## Sn(101) on a MgGeAs2(001) substrate
ML-r2SCAN+rVV10 with HSE06 band edges results
remark: this method failed a lab check
electron barrier height: 0.94 eV

## Ni3S2(01-12) on a CuSbS2(100) substrate
ML-r2SCAN+rVV10 with HSE06 band edges results
remark: this method failed a lab check
electron barrier height: 0.81 eV